Learned estimates of DFT results for known or invented materials (not first-principles results).

ML-r2SCAN+rVV10 run on tetragonal SnO(001)/cubic GeTe(111) stack (remark: this method failed a lab check) finished: work of separation = 0.34 J/m²
ML-r2SCAN+rVV10 run on Fm-3m Pt(111) on Fd-3m YNi2(100) (remark: this method failed a lab check) finished: work of separation = 4.61 J/m²
ML-r2SCAN+rVV10 run on rhombohedral KDyS2(10-11)/tetragonal MgF2(110) stack (remark: this method failed a lab check) finished: work of separation = 0.52 J/m²
ML-r2SCAN+rVV10 run on P63/mmc Zn(0001) on Fm-3m Co2FeAl(111) (remark: this method failed a lab check) finished: work of separation = 3.54 J/m²
ML-r2SCAN+rVV10 run on orthorhombic VB(010)/monoclinic NdB3O6(10-1) stack (remark: this method failed a lab check) finished: work of separation = 1.44 J/m²
ML-r2SCAN+rVV10 run on tetragonal IrO2(101)/cubic GaP(100) stack (remark: this method failed a lab check) finished: work of separation = 2.11 J/m²
ML-r2SCAN+rVV10 run on hexagonal RhTe(10-10)/GaSe(0001) (P-6m2) stack (remark: this method failed a lab check) finished: work of separation = 0.27 J/m²
ML-r2SCAN+rVV10 run on orthorhombic Co2Si(001)/tetragonal HfO2(100) stack (remark: this method failed a lab check) finished: work of separation = 1.65 J/m²
ML-r2SCAN+rVV10 run on P21/c As2Se3(010) on P63/mmc Zr2N2S(0001) (remark: this method failed a lab check) finished: work of separation = 0.38 J/m²
ML-r2SCAN+rVV10 run on cubic ScF3(110)/hexagonal Hf2S(10-12) stack (remark: this method failed a lab check) finished: work of separation = 1.71 J/m²
ML-r2SCAN+rVV10 run on cubic Pd(110)/tetragonal CuPN2(101) stack (remark: this method failed a lab check) finished: work of separation = 2.66 J/m²
ML-r2SCAN+rVV10 run on cubic PdSb2(100)/tetragonal SnO2(100) stack, coincidence cell 2 (remark: this method failed a lab check) finished: work of separation = 0.79 J/m²